Estimated by a model fitted to DFT

## ZrPtGe(100) (Pnma) covered by SrGa4(112) (I4/mmm)
estimated r2SCAN+rVV10 results
work of separation: 2.6 J/m²

## TiO2(101) (I41/amd) covered by LaCu2(10-10) (P6/mmm)
estimated r2SCAN+rVV10 results
remark: this method failed a lab check: work of separation
work of separation: 1.7 J/m²

## Ni3Si(100) (Pm-3m) covered by Cu(111) (Fm-3m)
estimated r2SCAN+rVV10 results
work of separation: 4.1 J/m²

## CaSO4(100) (Cmcm) covered by CaCrO4(100) (I41/amd)
estimated r2SCAN+rVV10 results
work of separation: 1 J/m²

## NbIr(101) (P4/mmm) covered by Cu2GeTe3(101) (Imm2)
estimated r2SCAN+rVV10 results
work of separation: 2.4 J/m²

## YZn(100) (Pm-3m) covered by Nb2C(100) (Pnma)
estimated r2SCAN+rVV10 results
work of separation: 3.3 J/m²

## Pnma NiSi(001) on P63/mmc WS2(0001)
estimated r2SCAN+rVV10 results
remark: this method failed a lab check: work of separation
work of separation: 0.6 J/m²

## MoO2(100) (P42/mnm) covered by NbPd3(101) (I4/mmm)
estimated r2SCAN+rVV10 results
work of separation: 3 J/m²

## CdTe(110) (F-43m) covered by Be(0001) (P63/mmc)
estimated r2SCAN+rVV10 results
remark: this method failed a lab check: work of separation
work of separation: 0.6 J/m²

## Bi2Se3(0001) (R-3m) covered by Cu3Sn(001) (Pmmn)
estimated r2SCAN+rVV10 results
remark: this method failed a lab check: work of separation
work of separation: 0.4 J/m²

## CaMg2Bi2(0001) (P-3m1) covered by ErMg(110) (Pm-3m)
estimated r2SCAN+rVV10 results
remark: this method failed a lab check: work of separation
work of separation: 1.3 J/m²

## CaI2(0001) (P-3m1) covered by MnAl(201) (P4/mmm)
estimated r2SCAN+rVV10 results
remark: this method failed a lab check: work of separation
work of separation: 0.3 J/m²